A fitted model's guesses for materials that may not exist (not simulated directly).

ML-DFT (r2SCAN) run on HfPt6Ga5 [Cmmm] finished: interband contribution to ε2 at 2 eV = 19
ML-DFT (r2SCAN) run on Ca2Sr [P4/mcc] finished: interband contribution to ε2 at 2 eV = 3.6
ML-DFT (r2SCAN) run on CaYAuGa [P4mm] finished: interband contribution to ε2 at 2 eV = 13
ML-DFT (r2SCAN) run on Ag₈Zn₂Mg [C2/m] finished: interband contribution to ε2 at 2 eV = 2.1
ML-DFT (r2SCAN) run on Zr₆OsY₂ [P6̄2m] finished: interband contribution to ε2 at 2 eV = 21
ML-DFT (r2SCAN) run on LiZrCo₄ [P3m1] finished: interband contribution to ε2 at 2 eV = 22
ML-DFT (r2SCAN) run on Ta3In2PtRh2Au [C2221] finished: interband contribution to ε2 at 2 eV = 26
ML-DFT (r2SCAN) run on HfWSb₃ [Cmcm] finished: interband contribution to ε2 at 2 eV = 21
ML-DFT (r2SCAN) run on NbMg4 [Imma] finished: interband contribution to ε2 at 2 eV = 20
ML-DFT (r2SCAN) run on TiAlSi₂ [I4̄m2] finished: interband contribution to ε2 at 2 eV = 24
ML-DFT (r2SCAN) run on Sr2InHfO6 [P21/c] finished: interband contribution to ε2 at 2 eV = 0.33
ML-DFT (r2SCAN) run on Zr₁₀AuBi₆ [P3̄1m] finished: interband contribution to ε2 at 2 eV = 18
ML-DFT (r2SCAN) run on Sc₅NiSnTe₅ [P3̄m1] finished: interband contribution to ε2 at 2 eV = 11
ML-DFT (r2SCAN) run on NiPt2Ga3 [Cm] finished: interband contribution to ε2 at 2 eV = 16
ML-DFT (r2SCAN) run on CaCr₂Al₁₀ [P4/nmm] finished: interband contribution to ε2 at 2 eV = 32
ML-DFT (r2SCAN) run on V₃P [Pm3̄n] finished: interband contribution to ε2 at 2 eV = 35
ML-DFT (r2SCAN) run on Zn₃GaNi₈Bi₂₄ [F4̄3m] finished: interband contribution to ε2 at 2 eV = 28
ML-DFT (r2SCAN) run on Rh₂MoSi [I4/mmm] finished: interband contribution to ε2 at 2 eV = 32
ML-DFT (r2SCAN) run on Pd₈La₂Al [C2/m] finished: interband contribution to ε2 at 2 eV = 19
ML-DFT (r2SCAN) run on La3Ru3Al [Cmcm] finished: interband contribution to ε2 at 2 eV = 25
ML-DFT (r2SCAN) run on TiCo4Pt5 [P4/mmm] finished: interband contribution to ε2 at 2 eV = 29
ML-DFT (r2SCAN) run on La₃Ag₂ [P4/mbm] finished: interband contribution to ε2 at 2 eV = 12
ML-DFT (r2SCAN) run on TmRuSn [P4/nmm] finished: interband contribution to ε2 at 2 eV = 16
ML-DFT (r2SCAN) run on Sc3FeMg2 [Pmmn] finished: interband contribution to ε2 at 2 eV = 17
ML-DFT (r2SCAN) run on SeHf₂Cu₄Si₄ [Immm] finished: interband contribution to ε2 at 2 eV = 20
ML-DFT (r2SCAN) run on SrAuSi [Cmce] finished: interband contribution to ε2 at 2 eV = 13
ML-DFT (r2SCAN) run on Cu₆AlGe [P6̄m2] finished: interband contribution to ε2 at 2 eV = 8
ML-DFT (r2SCAN) run on InScRhP [F4̄3m] finished: interband contribution to ε2 at 2 eV = 18
ML-DFT (r2SCAN) run on Mo₉Ge₄ [Cmcm] finished: interband contribution to ε2 at 2 eV = 29
ML-DFT (r2SCAN) run on NdAgGa₃ [I4mm] finished: interband contribution to ε2 at 2 eV = 27
ML-DFT (r2SCAN) run on HfTiFe2Co2Si10 [P3m1] finished: interband contribution to ε2 at 2 eV = 19
ML-DFT (r2SCAN) run on K₂Ca [R3̄m] finished: interband contribution to ε2 at 2 eV = 1.1